Compound; Functional; Remark; Work per unit area to separate the interface into two free surfaces [J/m2]
film of K2HgO2(110) (I4/mmm) on BaAgSb(0001) (P6_3/mmc); ML-r2SCAN+rVV10; this method failed a lab check; 0.54
film of Ta2O5(110) (C2/c) on Al4CO4(010) (Cmc2_1); ML-r2SCAN+rVV10; this method failed a lab check; 1.35
Pnnm Pd2B(101) on C2/c SrAl4O7(110); ML-r2SCAN+rVV10; this method failed a lab check; 1.48
P63/mmc La(0001) on Pm-3m NdZn(100); ML-r2SCAN+rVV10; this method failed a lab check; 2.27
film of LaCu2(0001) (P6/mmm) on K3P(0001) (P6_3/mmc); ML-r2SCAN+rVV10; this method failed a lab check; 0.89
film of Ga2AsP(112) (P-4m2) [zincblende (110)] on NiGe(001) (Pnma); ML-r2SCAN+rVV10; this method failed a lab check; 1.44
P21/m V2O5(001) on P42/mnm TiO2(100); ML-r2SCAN+rVV10; this method failed a lab check; 0.28
film of CeO2(110) (Fm-3m) on Mg2NF(101) (I4_1/amd); ML-r2SCAN+rVV10; this method failed a lab check; 1.37